Task: estimate the ML-r2SCAN+rVV10 result for amorphous Zr39La24Al22Hf15 oxynitride with 27% N (remark: a learned potential made the glass).
Answer: gravimetric density 5.97 g cm⁻³

Q: What does ML-r2SCAN give for Ba4Sn6Pd9Pt18 [P21/m]?
A: The G is 43.1 GPa.

Task: estimate the ML-r2SCAN result for the (11-6) surface of Li2CoN [C2/m] (from the bulk band edges).
Answer: ionization potential (IP) 2.84 eV

Q: What does ML-HSE06+SOC give for In0.375Al0.25Ga0.375As0.1875Sb0.8125/In0.625Ga0.375As0.4375Sb0.5625 on InP(001) (remark: this method failed a lab check)?
A: The conduction band offset Ec(second layer) − Ec(first layer) is -0.49 eV.

Task: estimate the ML-r2SCAN result for RbNaSO4 [P63].
Answer: me* 0.54 mₑ

Task: estimate the ML-r2SCAN result for a crystalline V3Ti gate on a-ZrO2 (remark: a learned potential made the glass).
Answer: unrelaxed interfacial separation energy per unit area 4.42 J/m2

Task: estimate the ML-r2SCAN+rVV10 result for Mg2PoSe [Cm] (remark: without LO-TO splitting).
Answer: ω_max(Γ) 293 cm⁻¹

Task: estimate the ML-r2SCAN result for LiAgTiF6(10-11) surface [P-31c].
Answer: γ_surf 0.31 J/m2